ML-r²SCAN+rVV10 predicts that amorphous Mg48Si43B9 oxide (remark: a learned potential made the glass) has an energy of formation from the elements of -2.95 eV per atom.
ML-r2SCAN predicts that amorphous Fe0.42Co0.33B0.25 (remark: a learned potential made the glass) has an energy of formation from the elements of -0.01 eV per atom.
ML-r²SCAN+rVV10 predicts that amorphous In0.22Sb0.05Te0.73 (remark: a learned potential made the glass) has an energy of formation from the elements of -0.13 eV per atom.
ML-r²SCAN+rVV10 predicts that amorphous MgSiTiSrOxNy (Mg:Si:Ti:Sr = 33:33:26:8, O:N = 50:50) (remark: a learned potential made the glass) has an energy of formation from the elements of -2.17 eV per atom.
ML-r²SCAN+rVV10 gives amorphous Sn0.15As0.11Se0.74 (remark: a learned potential made the glass) an energy of formation from the elements of -0.11 eV per atom.
ML-r²SCAN+rVV10 predicts that amorphous As0.16Te0.22Se0.62 (remark: a learned potential made the glass) has an energy of formation from the elements of 0.06 eV per atom.
ML-r²SCAN+rVV10 gives amorphous Zn0.17Ga0.13Te0.7 (remark: a learned potential made the glass) an energy of formation from the elements of -0.18 eV per atom.
ML-r²SCAN+rVV10 gives amorphous Si63Ca37 oxynitride with 37% N (remark: a learned potential made the glass) an energy of formation from the elements of -2.43 eV per atom.
ML-r²SCAN+rVV10 gives non-crystalline (In₂O₃)₀.₆₂₉(Bi₂O₃)₀.₂₃₈(HfO₂)₀.₀₉₅(Ga₂O₃)₀.₀₃₈ (remark: a learned potential made the glass) an energy of formation from the elements of -1.83 eV per atom.
ML-r²SCAN+rVV10 predicts that amorphous Ta0.31Al0.31Zr0.27Nb0.11O2.055 (remark: a learned potential made the glass) has an energy of formation from the elements of -3.22 eV per atom.
ML-r²SCAN+rVV10 gives amorphous In0.44Sn0.32Te0.24O1.78 (remark: a learned potential made the glass) an energy of formation from the elements of -1.69 eV per atom.
ML-r²SCAN+rVV10 predicts that amorphous Ga0.9Li0.1O1.4 (remark: a learned potential made the glass) has an energy of formation from the elements of -2.02 eV per atom.
ML-r²SCAN+rVV10 predicts that amorphous Ge0.26Si0.18Sb0.36Te0.2 (remark: a learned potential made the glass) has an energy of formation from the elements of 0.13 eV per atom.
ML-r²SCAN+rVV10 predicts that amorphous MgHfSnOxNy (Mg:Hf:Sn = 65:26:9, O:N = 68:32) (remark: a learned potential made the glass) has an energy of formation from the elements of -2.39 eV per atom.
ML-r²SCAN+rVV10 gives amorphous Ge0.08Te0.83Se0.04S0.05 (remark: a learned potential made the glass) an energy of formation from the elements of 0.09 eV per atom.
ML-r2SCAN gives amorphous Ta0.59Al0.1N0.31 (remark: a learned potential made the glass) an energy of formation from the elements of -0.56 eV per atom.
ML-r²SCAN+rVV10 predicts that amorphous Nb0.67H0.33 (density 1.715 g/cm³) (remark: a learned potential made the glass) has an energy of formation from the elements of -0.03 eV per atom.
ML-r²SCAN+rVV10 gives amorphous Y0.4Hf0.39Si0.21O1.8 (remark: a learned potential made the glass) an energy of formation from the elements of -3.64 eV per atom.
ML-r²SCAN+rVV10 gives amorphous Al81La19 oxide (remark: a learned potential made the glass) an energy of formation from the elements of -3.35 eV per atom.
ML-r²SCAN+rVV10 predicts that amorphous Si0.73La0.27O1.865 (remark: a learned potential made the glass) has an energy of formation from the elements of -3.21 eV per atom.
ML-r²SCAN+rVV10 predicts that amorphous PZrOxNy (P:Zr = 50:50, O:N = 93:7) (remark: a learned potential made the glass) has an energy of formation from the elements of -2.94 eV per atom.
ML-r2SCAN predicts that amorphous Fe0.4Ti0.26Co0.21B0.13 (remark: a learned potential made the glass) has an energy of formation from the elements of -0.09 eV per atom.
ML-r²SCAN+rVV10 gives amorphous SiBMgOxNy (Si:B:Mg = 79:14:7, O:N = 75:25) (remark: a learned potential made the glass) an energy of formation from the elements of -2.36 eV per atom.
ML-r²SCAN+rVV10 predicts that amorphous Al55Cr45 oxynitride with 43% N (remark: a learned potential made the glass) has an energy of formation from the elements of -2.00 eV per atom.